NiTe2/ML GeS junction by ML-r²SCAN+rVV10 with HSE06 band edges (remark: this method failed a lab check) => Schottky barrier Φn 1.35 eV
monolayer MoSi2N4 on PdBi2 by ML-r²SCAN+rVV10 with HSE06 band edges (remark: this method failed a lab check) => Schottky barrier Φn 0.16 eV